Estimates for ideal, clean interfaces

| crystal | method | remark | interface separation energy [J/m2] |
|---|---|---|---|
| cubic ZnGa2O4(100)/kesterite Cu2ZnGeTe4(001) | ML-estimated r²SCAN+rVV10 | - | 0.89 |
| orthorhombic Ru2Si(100)/cubic FeCo(110) | ML-estimated r²SCAN+rVV10 | - | 4.32 |
| tetragonal CrO2(110)/orthorhombic SrSn(010) | ML-estimated r²SCAN+rVV10 | - | 2.22 |
| monoclinic Cu2GeSe3(010)/rhombohedral BaTiO3(11-20) | ML-estimated r²SCAN+rVV10 | - | 1.08 |
| tetragonal HfH2(101)/tetragonal BaWO4(101) | ML-estimated r²SCAN+rVV10 | this method failed a lab check: work of separation | 0.68 |
| ZrSi2-type HfGe2(010)/orthorhombic TcP3(100) | ML-estimated r²SCAN+rVV10 | this method failed a lab check: work of separation | 2.4 |
| rhombohedral Zr3O(0001)/fcc Al(110) | ML-estimated r²SCAN+rVV10 | - | 3.52 |
| P21/m TaSe3(001) on Pm-3m TlBr(110) | ML-estimated r²SCAN+rVV10 | this method failed a lab check: work of separation | 0.35 |
| anti-ThCr2Si2-type Gd2BiO2(001)/MAX-phase Ti2AlN(0001) | ML-estimated r²SCAN+rVV10 | - | 3.2 |
| P4/mmm CoPt(001) on I-42d CuInS2(110) | ML-estimated r²SCAN+rVV10 | this method failed a lab check: work of separation | 2.34 |
| Fm-3m Ca(110) on Pna21 CdP2(100) | ML-estimated r²SCAN+rVV10 | this method failed a lab check: work of separation | 1.71 |
| fcc Au(100)/monoclinic Zn2V2O7(021) | ML-estimated r²SCAN+rVV10 | this method failed a lab check: work of separation | 0.49 |